Estimates for ideal, clean interfaces

NbN(10-12) [P-6m2]/RhTe(10-10) [P6_3/mmc] by surrogate r2SCAN+rVV10 → work of separation W_sep 3.1 J/m²
HoHg(111) [Pm-3m]/LaB6(111) [Pm-3m] by surrogate r2SCAN+rVV10 → work of separation W_sep 2.1 J/m²
Im-3m Cr(110) on I4/mmm KrF2(101) by surrogate r2SCAN+rVV10 (remark: this method failed a lab check: work of separation) → work of separation W_sep 9.3 J/m²
P-3m1 ZrSe2(0001) on C2/m Sc2Si2O7(110) by surrogate r2SCAN+rVV10 → work of separation W_sep 0.3 J/m²